## LaScO3/K0.5Na0.5Ta0.25Nb0.75O3 on LaScO3(001)
an ML model of a dielectric-dependent hybrid + SOC results
remark: this method failed a lab check
barrier height for electrons going from the first layer to the second layer: -2.98 eV

## Ca0.5Pb0.5SnO3/KTaO3, strained to SrTiO3 (001)
an ML model of a dielectric-dependent hybrid + SOC results
remark: this method failed a lab check
barrier height for electrons going from the first layer to the second layer: -0.67 eV

## β-Al0.5In0.25Ga1.25O3/β-Al0.5In0.5GaO3, strained to β-Al0.75Ga1.25O3 (−201)
an ML model of a dielectric-dependent hybrid + SOC results
remark: this method failed a lab check
barrier height for electrons going from the first layer to the second layer: -0.21 eV

## SrSnO3/KTa0.25Sb0.75O3 on SrHf0.5Sn0.5O3(001)
an ML model of a dielectric-dependent hybrid + SOC results
remark: this method failed a lab check
barrier height for electrons going from the first layer to the second layer: -1.43 eV

## β-(In0.25Ga0.75)2O3/β-(In0.125Ga0.875)2O3, strained to β-Al0.75Ga1.25O3 (−201)
an ML model of a dielectric-dependent hybrid + SOC results
remark: this method failed a lab check
barrier height for electrons going from the first layer to the second layer: 0.15 eV

## β-Ga2O3/β-Al0.5In0.5GaO3 on β-Al0.75In0.25GaO3(−201)
an ML model of a dielectric-dependent hybrid + SOC results
remark: this method failed a lab check
barrier height for electrons going from the first layer to the second layer: 0.14 eV

## BaSnO3/BaZr0.75Hf0.25O3 on BaSnO3(001)
an ML model of a dielectric-dependent hybrid + SOC results
remark: this method failed a lab check
barrier height for electrons going from the first layer to the second layer: 2.48 eV

## PbTi0.25Ge0.75O3/Ba0.5Pb0.5SnO3, strained to NaNbO3 (001)
an ML model of a dielectric-dependent hybrid + SOC results
remark: this method failed a lab check
barrier height for electrons going from the first layer to the second layer: -0.22 eV